Predictions of a model fitted to DFT for known or invented materials (not first-principles results):

1. amorphous Al<sub>0.97</sub>Hf<sub>0.03</sub>O<sub>1.515</sub>: ML-r2SCAN with HSE06's shift (remark: a learned potential made the glass; this method failed a lab check) predicted Tauc gap 5.73 eV
2. Na<sub>2</sub>AlIrS<sub>3</sub>O<sub>3</sub> (Cm, #8): ML-HSE06 predicted band gap 2.53 eV
3. MgWO<sub>4</sub> (−111)/Os (0001) interface: ML-r2SCAN+rVV10 with HSE06 band edges electron barrier 1.14 eV
4. ScSn<sub>2</sub>/Si (110) Schottky contact, with interfacial S: ML-r²SCAN interface energy 0.18 J/m²
5. Tm4PtGe3 (Pmm2): ML-r²SCAN formation energy -1.06 eV/atom
6. KP<sub>4</sub>O<sub>6</sub>Cl (P6/mmm, #191): ML-r2SCAN+rVV10 (remark: without LO-TO splitting) highest zone-center phonon 1102 cm-1
7. TiN (100)–monolayer α-In<sub>2</sub>Se<sub>3</sub> (octahedral In down) interface: ML-r2SCAN+rVV10 with HSE06 band edges (remark: this method failed a lab check) electron barrier -0.55 eV
8. Pb<sub>3</sub>Ti electrode on a-HfSiO<sub>4</sub>: ML-r²SCAN (remark: a learned potential made the glass; this method failed a lab check) effective work function 4.19 eV
9. ZnCoO<sub>3</sub> (C2/c, #15): ML-HSE06 electronic permittivity 6.92
10. Ca<sub>3</sub>O<sub>4</sub> (Pbam, #55), (1 1 0) slab, from the bulk band edges: ML-HSE06 ionization potential 4.76 eV
11. Sr<sub>5</sub>H<sub>5</sub>I<sub>2</sub>Br<sub>3</sub>O<sub>5</sub> (P6<sub>3</sub>/mmc, #194): ML-HSE06 predicted band gap 4.91 eV
12. bixbyite-type In<sub>2</sub>O<sub>3</sub> (110)/Al (111) interface: ML-r2SCAN+rVV10 (remark: this method failed a lab check) work of separation 1.73 J/m²